Estimates, from a fitted model

# ML-estimated refractive index; ML-estimated Debye temperature [K]
Mg2FeSbO6 is 2.06 638
Zr0.66Y0.34O1.893 is 2.10 557
PbIn6Se10 is 2.96 178
Na2SnPbBr6Cl2 is 1.86 132
MgGe2(AlO4)2 is 1.62 526
Fe1.05Mn0.009Co0.001Ge0.96H6O6 is 1.70 516
NaCd(SeO4)F is 1.64 308
Na5BS7H6 is 1.76 255
CdN2H6Cl1.98F0.02 (Cmm2, no. 35) is 1.67 268
Tl2NiF4 is 1.82 215
Cd3W2Cl18 is 1.97 162
Mg0.986Te0.755Bi0.2202Tb0.0389 (F-43m, no. 216) is 2.74 192
In2SeBr6 is 2.13 134
Al3Co5F19 is 1.45 496
BaAg2SO5 is 1.81 227
Si2GeBi4O12 is 2.14 349
Ca0.07Ba0.93H2I2O7 is 1.81 228
CoV2F12 is 1.64 285
CaAlH2ClO3 is 1.64 466
Rb2Mn2Se3O12 is 1.69 276
SrCl2(H2S)2 is 1.79 236
Co3AsBr11 is 2.14 134
Rb2NaYBr6 is 1.68 153
MgAsI3Cl2 is 2.22 143
Co2FeSbO6 is 2.33 514
NiZn2F6 (P42/mnm) is 1.51 432
Nd2GeS5 is 2.66 296
Sr0.2Ba0.8Yb2O4 is 1.96 361
Na5Er3SnP6 is 3.06 303
Cd4GeO6 is 2.12 333
Cs2.94Rb0.06ErCr3O12 (C2/c, no. 15) is 1.83 225
N2H8GeI6 is 2.05 147